Estimated by a model fitted to DFT

We ran surrogate HSE06 on a nearest-neighbor pair of Ta substituting for Ga and In substituting for Ga in zinc-blende GaAs (remark: shallow levels aren't counted) and found that its energy of the +2/+1 transition above the valence band top is 0.6 eV.

When interstitial Be next to a Cr_i interstitial in cubic diamond (C) is calculated with ML-HSE06, the binding energy (positive if they attract) (Be_i(+1) + Cr_i(+2) → Be_i–Cr_i(+3)) is -1.18 eV.